formula & symmetry & method & work function φ [eV] \\
\hline
(001) monoclinic AuTi3O4 surface & C2/m, no. 12 & ML-r2SCAN & 4.66 \\